Estimates from a network trained on simulations.

Formula  Symmetry  Method  Remark  Highest optical phonon frequency at Γ [cm⁻¹]
AuGeNbO5  P21  ML-r2SCAN0  without LO-TO splitting  966
trigonal Th₂N₂S  P3̄m1  ML-r²SCAN  without LO-TO splitting  496
monoclinic NaUO₃Cl  P2₁/m  ML-r2SCAN0  without LO-TO splitting  869
HfTi8NbN10  C2/m  ML-r2SCAN+U  without LO-TO splitting  622
orthorhombic BiSbSe₃  Pnma  ML-r2SCAN+rVV10  without LO-TO splitting  207
SnGeTe3  P-31m  ML-r2SCAN+rVV10  without LO-TO splitting  274
orthorhombic Ca₂FeGaO₅  Cmc2₁  ML-r2SCAN+U  without LO-TO splitting  700
orthorhombic SrGaO(BO₃)  Ccc2  ML-r²SCAN  without LO-TO splitting  1361